Estimated by a model fitted to DFT

## β-Ga2O3, Ga_i-Li_i pair
ML-HSE06 results
binding energy (Fermi level at the host's own trapped hole's level): -0.84 eV

## wurtzite GaN, W on Ga's site next to Y on Ga's site
ML-estimated HSE06 results
association energy for W_Ga(+1) + Y_Ga(0) → W_Ga–Y_Ga(+1): 0.2 eV

## molybdenite (MoS2) (P63/mmc), Ag_Mo-C_Mo complex
ML-predicted HSE06 results
remark: shallow levels aren't counted
thermodynamic 0/-1 level above the valence band: 0.27 eV

## AlN (P63mc), carbon migration by the interstitial mechanism, wurtzite, charge +4
ML-predicted r2SCAN results
long-range migration barrier: 2 eV

## α-Al2O3, F_O-Ni_Al complex
ML-HSE06 results
binding energy at E_F = the conduction band's bottom: 1.38 eV

## monoclinic HfO2, complex of interstitial N and Ni at an interstitial site at nearest-neighbour separation
ML-estimated HSE06 results
binding energy of the -1 complex: 0.94 eV

## zinc-blende GaAs, As on Ga's site next to interstitial Fe
ML-estimated HSE06 results
complex binding energy, As_Ga(+1) + Fe_i(0) → As_Ga–Fe_i(+1): 0.38 eV

## YF3 (Pnma), Cu migration by the interstitial mechanism, orthorhombic, charge +2
surrogate HSE06 results
kinetic barrier to long-range diffusion: 1.58 eV

## β-Si3N4 (P63/m), complex of the K_Si substitutional defect and substitutional Te on the N site at nearest-neighbour separation
surrogate HSE06 results
remark: shallow levels aren't counted
ε(-1/-2) − E_V: 2.66 eV

## rock-salt MgO, substitutional Nb on the Mg sublattice beside a La_Mg substitution
surrogate HSE06 results
binding energy with pair and constituents neutral: 0.62 eV

## diamond cubic Si (Fd-3m), nearest-neighbor pair of an extra, interstitial chromium atom and phosphorus on the silicon site
estimated HSE06 results
remark: shallow levels aren't counted
E(+2/+1) − E_VBM: 0.57 eV

## bixbyite In2O3 (Ia-3), complex of arsenic in place of one indium atom and substitutional nitrogen on the oxygen sublattice
estimated HSE06 results
fixed-charge binding energy for As_In(+2) + N_O(+3) → As_In–N_O(+5): -0.79 eV